# Properties predicted by machine learning for materials that may not exist

crystal & symmetry & system & method & result \\
\hline
orthorhombic K$_2$TcF$_6$ & Imm2, no. 44 & absolute temperature 300 K & ML-r2SCAN & lattice thermal conductivity without isotope scattering 0.88 W/m-K \\
monoclinic Li$_4$Mo$_3$O$_8$ & C2, no. 5 & absolute temperature 300 K & ML-r2SCAN & lattice thermal conductivity without isotope scattering 5.1 W/m-K \\
Ba2Zn2Ga2Ca7Sn2O22 & P-3m1 & at 300 K & ML-r2SCAN+U & lattice thermal conductivity without isotope scattering 2.27 W/m-K \\
monoclinic Sr$_3$N$_2$ & P2$_1$/c, no. 14 & absolute temperature 300 K & ML-r2SCAN & lattice thermal conductivity without isotope scattering 2.16 W/m-K \\
tetragonal CoTaO4 & I41md & at T = 300 K & ML-r2SCAN+U & lattice thermal conductivity without isotope scattering 13.8 W/m-K \\
V2Ni3Sn3S14 & C2/c & temperature: 300 & ML-r2SCAN+rVV10 & mean κ$_{lat}$ at room temperature with no phonon–isotope scattering (r2SCAN phonon BTE) 3.07 W/m-K \\
Zn3WO6 & C2/c & - & ML-r2SCAN & mean κ$_{lat}$ at room temperature with no phonon–isotope scattering (r2SCAN phonon BTE) 2.18 W/m-K \\
orthorhombic CuHgAlTe$_3$ & C222$_1$, no. 20 & - & ML-r2SCAN+rVV10 & mean κ$_{lat}$ at room temperature with no phonon–isotope scattering (r2SCAN phonon BTE) 1.50 W/m-K \\